Estimates, from a fitted model

ML-estimated volume per atom [Å³ per atom]
BaNaP2.75As0.25O9 [P212121]: 13.7
Ca2Y2Si4TiO16: 12.5
Ba3Dy2P4Se16: 28
cubic Tl2ZrF6 [Fm-3m, cubic]: 17.7
C2F5MnN3V: 13.7
hexagonal MgRh6Ge6 [P6/mmm, hexagonal]: 15.1
Rb2Mo3S3O16: 15.3
Er2Cr2CuO10: 12.8